At the ML-r2SCAN level, Ir5PtZrZnAl4 [Imm2, #44] shows a heat of formation of -0.93 eV per atom.

At the ML-HSE06 level, Ba2CrF3 (barium chromium fluoride) [P-1, #2] shows an estimated electronic band gap of 1.09 eV.

At the ML-r2SCAN with HSE06's shift level, amorphous As12Mg55Se33 (remark: a learned potential made the glass; this method failed a lab check) shows an estimated optical band gap Eg from the Tauc plot of 2.33 eV.

According to ML-r2SCAN, LiSi2O3N [P21] has a hole effective mass mp* of 5.5 m₀.

At the ML-r2SCAN level, the interface between Rh3Mg and HfSiO4 (remark: a learned potential made the glass; this method failed a lab check) shows an effective work function of the metal on the dielectric of 4.21 eV.

At the ML-r2SCAN+rVV10 level, the Pt2B(0001)/LaYO3(100) interface (remark: this method failed a lab check) shows a work of separation of 1.70 J/m2.

According to ML-r2SCAN+rVV10, amorphous Mo64Ta36 oxynitride with 41% N (remark: a learned potential made the glass) has a gravimetric density of 6.79 g/cm^3.

According to ML-r2SCAN+rVV10 with HSE06 band edges, Au(111) on BaO(001) (rock salt structure) has a φBn of 2.56 eV.

At the ML model of a dielectric-dependent hybrid + spin-orbit coupling level, β-Al0.5Ga1.5O3/β-Al0.75In0.25GaO3 on β-Al1.5In0.5O3(001) (remark: this method failed a lab check) shows a conduction band lineup (β-Al0.75In0.25GaO3 measured from β-Al0.5Ga1.5O3) of 0.05 eV.

According to an ML model of the study of adsorption in HSE06 (starting from r2SCAN's structures), a (001) slab of HfAuGe (hafnium gold germanide) [Pnma, #62] has an Ead of O using HSE06 of -1.39 eV.

According to ML-r2SCAN, Sr2BiZrO6 (strontium bismuth zirconium oxide) [P2_1/c, #14] has a bulk resistivity at room temperature of 66 μΩ-cm.

At the ML-r2SCAN+rVV10 with HSE06 band edges level, a F_Se center in silicon diselenide [P2_1/c, #14] (remark: further charges may be stable) shows a (-1/0) CTL above the VBM of 2.00 eV.

At the ML-r2SCAN+U level, the Ge–Fe antisite pair in Sn3GeFeO6 [C2/c, #15] (charge: 0) shows a formation energy of a close antisite pair of 1.48 eV.

According to ML-r2SCAN, BaMg2Zr2O7 (barium magnesium zirconium oxide) [I4/mmm, #139] has an εs of 39.4.

According to ML-r2SCAN, Fe2Co12P7 [P-6] has a G of 105 GPa.

According to ML-r2SCAN+rVV10, amorphous Ge36As35Se29 (remark: a learned potential made the glass) has a gravimetric density of 4.81 g/cm^3.

At the ML-r2SCAN level, a V_Ta[0] center in Ta13Ti3B9 (tantalum titanium boride) [P-6m2, #187] (at the Ta-rich extreme) shows a formation energy E_f of 3.44 eV.

According to ML-r2SCAN, an amorphous SiO2/HfO2 gate stack with 75% Na–25% C oxide dipole layer (remark: a learned potential made the glass; this method failed a lab check; the HfO2 is largely crystalline) has a threshold voltage shift ΔVth of -1.441 V.

According to ML-r2SCAN+rVV10, monolayer GeSe on Ag(100) has an unrelaxed W_sep of 0.91 J/m2.

According to ML-r2SCAN+rVV10, a-Hf17Si11.3Al9.5O44.8N17.4 (remark: a learned potential made the glass) has an elastic modulus of 147 GPa.

According to ML-r2SCAN+rVV10 with HSE06 band edges, Ta2C(0001)/AlAs(110) (remark: this method failed a lab check) has a φBn of 0.57 eV.

At the ML-r2SCAN+U and HSE06 level, Rb3Ni2NbO6 [C2/m] shows an εs of 14.7.

At the ML-r2SCAN+rVV10 with HSE06 band edges level, a film of BiNbO4(010) on TbPO4(100) (remark: 4f levels left out) shows a valence band lineup (BiNbO4 measured from TbPO4) of 1.58 eV.

At the ML-r2SCAN+rVV10 level, H10SeNO12 [P2_1, #4] shows a CBM effective mass of 12.5 m₀.